Machine-learning estimates for real and hypothetical materials.

C9H16N2O6 (10-10) surface (space group P-3), from the bulk band edges / ML-HSE / ionisation energy 6.89 eV
Ca2VN3 (space group Cmce), (010) surface, from the bulk band edges / ML-r²SCAN / ionisation energy 2.88 eV
Al14As7P11Si4Te10 (110) surface (space group Pban), from the bulk band edges / ML-HSE / ionisation energy 5.41 eV
Mg3Ti4Pt3O17 (magnesium titanium platinum oxide) (space group I41/a), (112) facet, from the bulk band edges / ML-HSE / ionisation energy 7.48 eV
Ba8Bi2CsKP8Sn4 (-212) surface (space group P-1), from the bulk band edges / ML-r²SCAN+rVV10 / ionisation energy 3.16 eV
Ge3ScSe3Si2Te4 (-111) surface (space group P1), from the bulk band edges / ML-r²SCAN+rVV10 / ionisation energy 5.12 eV
Ag2CaCuO8V2 (1-10) surface (space group P-1), from the bulk band edges / ML-HSE / ionisation energy 7.14 eV
CsH2O8P2Sc (001) surface (space group P21/c), from the bulk band edges / ML-HSE / ionisation energy 8.24 eV